About these data: all values are estimated by a machine-learned model of the named method and are neither calculated nor measured. Some random noise has been added.

Question: For an interface between CuS2 and Si(001) containing substitutional Ga on the Si site (remark: an idealized interface), what is the segregation energy (final minus initial energy as the dopant leaves the semiconductor interior for the best interface site) in surrogate r2SCAN? Answer: -0.9 eV.
The surrogate r2SCAN result for the minimum segregation energy (interface minus semiconductor interior, at the most favourable site) of an interstitial Sc atom at an interface site in the Er (hcp)/Si(111) stack (remark: an idealized interface) is -0.42 eV.
The surrogate r2SCAN data give the minimum segregation energy (interface minus semiconductor interior, at the most favourable site) for an interface between LaNi3 and Si(111) containing one Co atom in an interstitial position (remark: an idealized interface) as -1.8 eV.
The surrogate r2SCAN number for the minimum segregation energy (interface minus semiconductor interior, at the most favourable site) of the Nb_i defect in the interfacial region of V3Ir/Si(001) (remark: an idealized interface) is -3.2 eV.
Evaluating the segregation energy (dopant energy at the best interface site minus that inside the semiconductor) for interstitial H at the interface between amorphous Y0.8Al0.2O1.5 and Si(001) (remark: an idealized interface; a learned potential made the glass) with surrogate r2SCAN gives -0.8 eV.
Method: surrogate r2SCAN; property: interface segregation energy (referenced to the dopant inside the semiconductor, negative if the best interface site attracts it); structure: the Na interstitial at an interface site in the LaSi2 (ThSi2 type)/SiGe(110) stack (remark: an idealized interface); value: -2.0 eV.
Density functional theory with surrogate r2SCAN puts the segregation energy for interstitial F sitting between the Bi film and the Si(111) surface (remark: an idealized interface) at -2.35 eV.
System: one Li atom in an interstitial position placed at the Pb-on-Si(001) interface (remark: an idealized interface); functional: surrogate r2SCAN; energy of segregation (dopant at the optimal interface site minus dopant in the semiconductor): about -0.87 eV.
Surrogate r2SCAN solute segregation energy (energy with the dopant at its preferred interface site less that with it in the semiconductor) for one Pt atom in an interstitial position at the interface of Si(110) with an overlayer of CuTe (relaxed from COD 1526237) (remark: an idealized interface): -1.3 eV.
Note on Ti at an interstitial site at the interface that SiGe(001) forms with amorphous Y2O3 (remark: an idealized interface; a learned potential made the glass): interfacial segregation energy (energy at the preferred interface site, taking the semiconductor interior as zero) with surrogate r2SCAN is -2.8 eV.
As for an interstitial Zr atom at the interface that SiGe(110) forms with NiSi2 (fluorite type) (remark: an idealized interface), the interfacial dopant segregation energy with surrogate r2SCAN comes out at -2.0 eV.
The predicted interfacial segregation energy (energy at the preferred interface site, taking the semiconductor interior as zero) for the Co_i defect at the SiGe(110) face beneath a layer of C49-TiSi2 (remark: an idealized interface), using surrogate r2SCAN, is -3.14 eV.
The predicted bulk-to-interface transfer energy (dopant energy at the best interface site minus that in the semiconductor) for the YGa2 (relaxed from COD 1523117)/Si(111) heterointerface hosting the Mn_i defect (remark: an idealized interface), using surrogate r2SCAN, is -1.6 eV.
For the interfacial segregation energy of substitutional Se at the plane of contact between Pb (fcc) and Ge(001) (remark: an idealized interface), surrogate r2SCAN yields -2.85 eV.
